Surrogate-model predictions

A vacant Al site next to Br occupying one O site in alpha-Al2O3 (R-3c) was studied in surrogate HSE06, where its binding energy in the neutral charge state equals 10.11 eV. The Mg_Si-Se_C pair in 4H-SiC was studied in ML-HSE06, where its binding energy (positive if they attract) (between neutral defects) equals 5.89 eV. An O_S substitution beside substitutional N on the S sublattice in zinc-blende ZnS was studied in estimated HSE06, where its binding energy of the pair in charge state -1 equals 0.13 eV. The C_Ga-Y_Ga pair in wurtzite GaN was studied in ML-estimated HSE06, where its binding energy for C_Ga(+2) + Y_Ga(0) → C_Ga–Y_Ga(+2) equals 0.79 eV. Y on Si's site next to a vacancy of Si in β-Si3N4 (P63/m) was studied in ML-estimated HSE06, where its energy gain upon Y_Si(-1) + v_Si(-1) → Y_Si–v_Si(-2) equals 1.19 eV. Within estimated HSE06, S in place of one O atom next to Ta replacing an In atom in crystalline InGaZnO4, with Ga and Zn ordered in rows is found to have a neutral binding energy of -0.14 eV. The nearest-neighbour pair of F at a site normally held by Ge and one B atom in place of a host Si atom in zinc-blende SiGe (an ordered alloy) was studied in estimated HSE06, where its binding energy of the 0 complex equals 0.82 eV. Si on F's site next to interstitial N in fluorite CaF2 was studied in ML-HSE06, where its charge-neutral pair binding energy equals 3.25 eV. A nearest-neighbor pair of Zr in place of one Si atom and P at an O site in α-quartz SiO2 was studied in ML-predicted HSE06, where its binding energy (positive if they attract) (P_O(+3) + Zr_Si(0) + h⁺ → P_O–Zr_Si(+4)) equals 3.37 eV. Within surrogate HSE06, Cr at an interstitial site paired with Si on the O sublattice at nearest-neighbour distance in HfZrO4 (Pc) (an ordered alloy) is found to have a binding energy of the neutral pair of 2.15 eV. Within surrogate HSE06, the Al_B-F_As complex in cubic BAs is found to have a binding energy for Al_B(0) + F_As(-1) → Al_B–F_As(-1) of 1.66 eV. Within ML-predicted HSE06, a single Sb atom replacing Ga and one Cl atom in place of a host O atom on neighbouring sites in β-Ga2O3 is found to have an association energy for Cl_O(+1) + Sb_Ga(0) → Cl_O–Sb_Ga(+1) of 0.05 eV. Within ML-HSE06, the Se_O substitutional defect as a nearest neighbour of a single C atom replacing O in rutile SnO2 is found to have a binding energy of the +6 complex of 0.87 eV. The Ba_Ce-C_O complex in fluorite CeO2 was studied in ML-predicted HSE06, where its binding energy (positive if they attract) (Ba_Ce(-2) + C_O(-2) → Ba_Ce–C_O(-4)) equals -0.86 eV. Within ML-predicted HSE06, the first-neighbour pair formed by the P_Si substitutional defect and S substituting for N in sinoite (Si2N2O) is found to have a binding energy (attraction positive) for P_Si(-1) + S_N(-1) → P_Si–S_N(-2) of 1.65 eV. Within estimated HSE06, Fe on Hf's site next to I on O's site in monoclinic HfO2 (P21/c) is found to have a defect-pair binding energy for Fe_Hf(-2) + I_O(-1) → Fe_Hf–I_O(-3) of 0.96 eV. Mn at an Al site next to Nb in place of one Al atom in wurtzite AlN (P63mc) was studied in surrogate HSE06, where its binding energy (positive if they attract) (Mn_Al(0) + Nb_Al(+2) → Mn_Al–Nb_Al(+2)) equals 0.21 eV. Within ML-HSE06, the nearest-neighbour pair of substitutional S on the As site and interstitial Co in zinc-blende AlAs is found to have a binding energy (positive if they attract) (between neutral defects) of 0.34 eV. Within ML-predicted HSE06, the Cd_B-W_B complex in h-BN is found to have an association energy for Cd_B(0) + W_B(+2) → Cd_B–W_B(+2) of 2.08 eV. One C atom in place of a host S atom as a nearest neighbour of a single Mn interstitial in 2H-MoS2 (P63/mmc) was studied in ML-predicted HSE06, where its binding energy (positive if they attract) (C_S(-1) + Mn_i(+2) → C_S–Mn_i(+1)) equals 2.03 eV. An interstitial Li atom next to Nb substituting for Zn in B4 ZnO was studied in estimated HSE06, where its fixed-charge binding energy (q = +4) equals -1.32 eV. The Cr interstitial paired with C at a site normally held by O at nearest-neighbour distance in zircon, ZrSiO4 was studied in ML-HSE06, where its fixed-charge binding energy (q = +1) equals 2.66 eV. Within ML-predicted HSE06, a single Zn atom replacing Ge next to the P-on-Ge substitution in diamond-cubic Ge is found to have a pair binding energy for a Fermi level at mid-gap of 0.9 eV. Within estimated HSE06, Ga occupying one Ge site with the I_O substitutional defect as its nearest neighbour in α-quartz GeO2 is found to have a fixed-charge binding energy (q = +3) of 2.33 eV. Within ML-HSE06, Ge on Zn's site next to Ti on Zn's site in zinc-blende ZnTe is found to have a binding energy (positive if they attract) (Ge_Zn(0) + Ti_Zn(-1) → Ge_Zn–Ti_Zn(-1)) of 0.13 eV. Within surrogate HSE06, Zn at a site normally held by Mg directly beside the C-on-O substitution in rock-salt MgO is found to have a E_B (neutral) of 0.72 eV. Within surrogate HSE06, Cl at an interstitial site adjacent to a single Ag atom replacing Cu in Cu2O (Pn-3m) is found to have a binding energy (positive if they attract) (Ag_Cu(0) + Cl_i(0) → Ag_Cu–Cl_i(0)) of 0.35 eV. A vacancy of O next to interstitial Na in monoclinic ZrO2 was studied in ML-estimated HSE06, where its binding energy (positive if they attract) (v_O(-1) + Na_i(+1) → v_O–Na_i(0)) equals 0.98 eV. Within surrogate HSE06, a complex of Ag on the W site and Ti substituting for W in 2H-WSe2 is found to have a pair binding energy (Ag_W(-1) + Ti_W(-2) → Ag_W–Ti_W(-3)) of -0.4 eV. A S_As substitution paired with Zn in place of one In atom in In0.5Ga0.5As, with In and Ga in alternate (001) planes (the real alloy is mostly random) was studied in surrogate HSE06, where its energy lowering upon pairing, S_As(+1) + Zn_In(-1) → S_As–Zn_In(0) equals 0.4 eV. Within ML-estimated HSE06, one Cl atom in an interstitial position with Li substituting for Be as its nearest neighbour in wurtzite BeO is found to have a binding energy (positive if they attract) (Li_Be(-1) + Cl_i(-1) → Li_Be–Cl_i(-2)) of 0.12 eV. One Ga atom in place of a host La atom adjacent to the C-on-O substitution in hexagonal La2O3 was studied in ML-predicted HSE06, where its energy released by the reaction C_O(+4) + Ga_La(0) → C_O–Ga_La(+4) equals 1.95 eV.